{"compound": "CdZnO (Cd fraction 0.125)/AlGaN (Al fraction 0.1875) heterojunction, coherently strained to (0001)-oriented Al₀.₈₁₂₅Ga₀.₁₈₇₅N", "method": "ML-HSE06+SOC", "estimated energy gap of Al₀.₁₈₇₅Ga₀.₈₁₂₅N [eV]": 3.30}
{"compound": "Zr₃Rh₂W intermetallic", "space_group": "No. 123", "method": "ML-r2SCAN", "elastic stiffness C44 [GPa]": 52.0}
{"compound": "B₆LaMnO₁₈Sr₆", "space_group": "No. 6", "system": "T/K = 300", "method": "ML-r2SCAN+U", "median free path of the heat carriers [nm]": 18.3}
{"compound": "NbTiPt₆ intermetallic", "space_group": "No. 123", "method": "ML-r2SCAN", "lightness (L*)": 81.6}